Surrogate-model predictions

hexagonal La(0001)/Ga3PO7(11-20) junction | ML-predicted r²SCAN+rVV10 (remark: this method failed a lab check: work of separation) | ideal work of separation: 3.6 J m⁻²
Ru2B3(10-12)/CuAu(101) junction | ML-predicted r²SCAN+rVV10 | ideal work of separation: 3.3 J m⁻²
Ni3Si(111)/hexagonal La(0001) junction | ML-predicted r²SCAN+rVV10 | ideal work of separation: 3.2 J m⁻²
NiAl(110)/BaAl2O4(0001) junction | ML-predicted r²SCAN+rVV10 (remark: this method failed a lab check: work of separation) | ideal work of separation: 1.3 J m⁻²
Re(10-10)/Pt(111) junction | ML-predicted r²SCAN+rVV10 | ideal work of separation: 5.3 J m⁻²
R-3m Ca2PI(10-14) on F-43m HfPdSn(100) | ML-predicted r²SCAN+rVV10 | ideal work of separation: 1.7 J m⁻²
AgGaS2(101)/BaCu2O2(101) junction | ML-predicted r²SCAN+rVV10 | ideal work of separation: 1.5 J m⁻²
ThRh3(100)/In(110) junction | ML-predicted r²SCAN+rVV10 | ideal work of separation: 4 J m⁻²
TiB2(0001)/Cu(111) junction | ML-predicted r²SCAN+rVV10 | ideal work of separation: 4.3 J m⁻²
Zr3O(0001)/InGaN2(010) [wurtzite (10-10)] junction | ML-predicted r²SCAN+rVV10 (remark: this method failed a lab check: work of separation) | ideal work of separation: 3.8 J m⁻²
LuPd(100)/Ag2BaGeS4(001) junction | ML-predicted r²SCAN+rVV10 (remark: this method failed a lab check: work of separation) | ideal work of separation: 2.8 J m⁻²
SrPd2(111)/NbSi2(0001) junction | ML-predicted r²SCAN+rVV10 | ideal work of separation: 2.4 J m⁻²
Mo(111)/AlP(100) junction | ML-predicted r²SCAN+rVV10 (remark: this method failed a lab check: work of separation) | ideal work of separation: 3.6 J m⁻²
Pmmn RuB2(001) on P-62m Pd2Ge(11-21) | ML-predicted r²SCAN+rVV10 | ideal work of separation: 3.3 J m⁻²
ZrMo2(111)/Nb2O5(100) junction | ML-predicted r²SCAN+rVV10 (remark: this method failed a lab check: work of separation) | ideal work of separation: 3.7 J m⁻²
CrCl3(0001)/GdAlO3(110) junction | ML-predicted r²SCAN+rVV10 | ideal work of separation: 0.5 J m⁻²
Pa-3 MgSe2(100) on P4/nmm PrOI(001) | ML-predicted r²SCAN+rVV10 | ideal work of separation: 0.2 J m⁻²
CdCl2(0001)/BaTe3(100) junction | ML-predicted r²SCAN+rVV10 | ideal work of separation: 0.2 J m⁻²
Fm-3m Pt(100) on Pbca ZnSb(100) | ML-predicted r²SCAN+rVV10 (remark: this method failed a lab check: work of separation) | ideal work of separation: 3.3 J m⁻²
MgGeAs2(110)/BiInO3(100) junction | ML-predicted r²SCAN+rVV10 | ideal work of separation: 1.4 J m⁻²
MoP(10-11)/V2GaC(10-10) junction | ML-predicted r²SCAN+rVV10 | ideal work of separation: 2.2 J m⁻²
NbO(100)/AgIn5Se8(001) junction | ML-predicted r²SCAN+rVV10 (remark: this method failed a lab check: work of separation) | ideal work of separation: 2.3 J m⁻²
Re(0001) on Ca-terminated CaTiO3(010) | ML-predicted r²SCAN+rVV10 (remark: this method failed a lab check: a work of adhesion's change between two substrates) | ideal work of separation: 1.2 J m⁻²
WC(10-10)/WSe2(0001) junction | ML-predicted r²SCAN+rVV10 (remark: this method failed a lab check: work of separation) | ideal work of separation: 0.5 J m⁻²
HoHg(110)/Ba2OTe(001) junction | ML-predicted r²SCAN+rVV10 (remark: this method failed a lab check: work of separation) | ideal work of separation: 0.8 J m⁻²
Cu(100)/InSb(100) junction | ML-predicted r²SCAN+rVV10 (remark: this method failed a lab check: work of separation) | ideal work of separation: 1.8 J m⁻²
BaS(100)/Ba2SnO4(001) junction | ML-predicted r²SCAN+rVV10 | ideal work of separation: 0.4 J m⁻²
Pnma Fe3C(010) on Pm-3m AuZn(110) | ML-predicted r²SCAN+rVV10 | ideal work of separation: 3 J m⁻²
Be(0001)/Ni3Sn4(100) junction | ML-predicted r²SCAN+rVV10 | ideal work of separation: 2.8 J m⁻²
Mg(0001)/AgAlSe2(103) junction | ML-predicted r²SCAN+rVV10 (remark: this method failed a lab check: work of separation) | ideal work of separation: 1 J m⁻²
GdInO3(10-10)/HfSiO4(100) junction | ML-predicted r²SCAN+rVV10 | ideal work of separation: 1.8 J m⁻²
CuZn(110) on W-terminated W2B(001) | ML-predicted r²SCAN+rVV10 (remark: this method has passed no lab check, and failed one on pairs that react) | ideal work of separation: 4 J m⁻²